Estimates, from a fitted model

# ML-estimated band gap [electron volts]; ML-estimated compression modulus [GPa]
Ni0.06O8Te3Zn1.94 = 3.6 46.5
La1.6Nd0.4Co2Se2O3 = 1.3 82
KSb3(SeO6)2 = 3.9 44.7
EuAl2S4 = 3.0 43.2
Cs4Na6Pd2Se19Sn8 = 1.6 18.9
Cu1.72Zn1.16Ge0.891Si0.099Se4 = 1.4 68
TiNbInS6 = 0.9 45.6
Mo0.99Pt0.01S2 = 1.8 54
Cs3BiSe3 = 1.9 12.9
monoclinic Gd1.96Tm0.04O3 (C2/m) = 5.4 133
Ca0.96Sr0.04Ba2N2 = 1.5 47.4
Be0.25Zn0.75O = 4.1 157
Dy0.02Ga0.98As = 1.3 73
La2MoW3Se12 = 0.9 51
K2OsNF5 = 2.3 25.8
KCaTeO3F = 4.4 38.2
Ba0.94Sr0.06H2 = 3.6 30.4
CdSn0.97Ge0.03As2 = 0.26 59
Na2AlGe0.08Si2.92HO9 = 6.6 54
CsPb0.9Sn0.1I3 = 1.6 12.7
MnAg2GeS4 = 2.3 59
SnSe0.25Te0.75 = 0.22 40.3
Ag8GeTe5.7Se0.3 = 0.48 42.0
La2Ir2S7 = 1.1 98
K2Eu3Si2O8 = 2.6 74
LiGa2CuS4 = 3.0 71
K2AgBi0.14Sb0.86Br6 = 2.2 20.5
Ti0.95V0.05S3 = 0.9 46.8
Al0.48Y1.06La0.4In0.06O3 = 5.9 151
Sr1.9Ba0.1CoO2Cu2Se2 = 1.8 69
Tl1.8Li0.2BaCr2O8 = 2.3 52
LaGe2SbS8 (I41/amd) = 2.4 36.0